Estimates for ideal, clean interfaces

Calculations on NaYS2(0001) (R-3m) covered by MgBr2(0001) (P-3m1) with ML-predicted r2SCAN+rVV10 yield a work per unit area to separate the interface into two free surfaces of 0.26 J m-2.
With ML-predicted r2SCAN+rVV10, we obtain for Ba2SnO4(001) (I4/mmm) covered by Sr3P4(100) (Fdd2) a work per unit area to separate the interface into two free surfaces of 0.57 J m-2.
With ML-predicted r2SCAN+rVV10, we obtain for P6/mmm AlB2(0001) on F-43m YNiBi(110) (remark: this method failed a lab check: work of separation) a work per unit area to separate the interface into two free surfaces of 2.19 J m-2.
With ML-predicted r2SCAN+rVV10, we obtain for CaPdF6(01-12) (R-3) covered by AlPO4(10-10) (P3121) a work per unit area to separate the interface into two free surfaces of 0.92 J m-2.
With ML-predicted r2SCAN+rVV10, we obtain for Cr2AlC(10-10) (P63/mmc) covered by Zr(0001) (P63/mmc) a work per unit area to separate the interface into two free surfaces of 3.28 J m-2.
Calculations on Pm-3m NdZn(111) on F-43m YPtSb(110) with ML-predicted r2SCAN+rVV10 (remark: this method failed a lab check: work of separation) yield a work per unit area to separate the interface into two free surfaces of 2.07 J m-2.
With ML-predicted r2SCAN+rVV10, we obtain for VP(10-10) (P63/mmc) covered by TmIn3(110) (Pm-3m) a work per unit area to separate the interface into two free surfaces of 1.91 J m-2.
Calculations on NiSi(011) (Pnma) covered by Al(111) (Fm-3m) with ML-predicted r2SCAN+rVV10 yield a work per unit area to separate the interface into two free surfaces of 2.21 J m-2.